{"compound": "LaGaO3", "space_group": "R-3c", "system": "Br_O, at the chemical potential limit most favorable to the defect", "method": "ML-r²SCAN with HSE06 band edges", "remark": "further charges may be stable", "ΔE_f(q = -1) with the Fermi energy at the VBM [eV]": 11.1}
{"compound": "Ca9Zn8Sn3", "space_group": "Pnma", "method": "ML-r2SCAN", "reflectance at 633 nm [%]": 59}
{"compound": "FrP2N3F2", "space_group": "P4332", "method": "ML-HSEsol", "volume [Å³/atom]": 16}
{"compound": "Cr5Se6", "space_group": "P-31c", "method": "ML-r2SCAN", "volume [Å³/atom]": 20}
{"compound": "GaWAlO6", "space_group": "Pc", "method": "ML-r²SCAN+U shifted to the HSE06 gap", "long-wavelength refractive index": 2.2}
{"compound": "Ba3V2Zn12Rh", "space_group": "Pmma", "method": "ML-r2SCAN", "absorptive part of the interband relative permittivity at 1.5 eV": 25}
{"compound": "Sr2Co3Ge2As2O14", "space_group": "Pc", "method": "ML-r²SCAN+U and HSE06", "total infrared intensity [km/mol]": 12659}
{"compound": "InxGa1−xAs (x = 0.1875)–ZnSe1−xTex (x = 0.3125) heterointerface (substrate: Ge(110))", "method": "ML-HSE06 with spin–orbit coupling", "estimated E_g(In0.1875Ga0.8125As) [eV]": 1.0}